Every entry in this file is a machine-learned estimate of what the listed functional would return, not a calculated or measured result. Some random noise has been added.

Going by surrogate r2SCAN, the relaxed work of separation for baddeleyite-type ZrO2(-111) covered first with 8.3 H atoms per square nanometre and then with Re(0001) (remark: not checked against measurements) should be 0.39 J/m².
With surrogate HSE06, the interstitial detachment energy (cost of moving the added interstitial far from the cluster, all species neutral) for the complex formed when Li at an interstitial site joins the vacancy-centred C4V cluster in germanium is 3.1 eV.
The table lists the surrogate HSE06 pair binding energy (neutral charge states, negative if unbound) for the 1NN complex of the V_Sn defect with Co on the Sn sublattice in SnO2 as about 0.4 eV.
We consider Al on the Zn sublattice paired with interstitial O at nearest-neighbour distance in zinc-blende ZnSe (remark: all defects neutral), for which the surrogate HSE06 defect-pair binding energy is about 2.49 eV.
For a film of Co(0001) on molybdenum disilicide-type WSi2(001) with 0.58 ML of O at the interface (remark: not checked against measurements), surrogate r2SCAN gives the work of separation as 1.28 J/m2.
Modelling Cu at an interstitial site at the junction of ScRh and Si(001) (remark: an idealized interface) with surrogate r2SCAN, one finds that the segregation energy (energy change on moving the dopant from inside the semiconductor to its most stable interface site) is -1.71 eV.
Modelling a cluster of four Al substituted next to a vacancy in Si after capturing a single Al interstitial with surrogate HSE06, one finds that the interstitial detachment energy (cost of moving the added interstitial far from the cluster, all species neutral) is 2.1 eV.
The value we adopt for the surrogate r2SCAN impurity-modified work of separation of Au(111) on VB(101) (CrB structure) with N impurities at 8.9e14 cm⁻² trapped beneath the film (remark: not checked against measurements) is 0.6 J/m².
Method: surrogate r2SCAN+rVV10; property: impurity-modified work of separation; structure: the CuAu(101)/TiSi(210) (FeB structure) interface after the addition of 0.41 ML of C (remark: this method has passed no lab check, and failed one on pairs that react); value: 2.0 J/m².
In surrogate r2SCAN, the work of separation after relaxation associated with the interface between Rh(001) and LaScO3(100) (orthorhombic perovskite structure) containing 7.7 atoms/nm² of O (remark: not checked against measurements) is 1.4 J/m².
